Estimated by a model fitted to DFT

monoclinic HfO2 [P21/c, no. 14], tantalum substitutional on hafnium paired with a tungsten substitutional on hafnium by surrogate HSE (remark: shallow levels aren't counted) → trap level Et − Ev (+1/0) 4.5 eV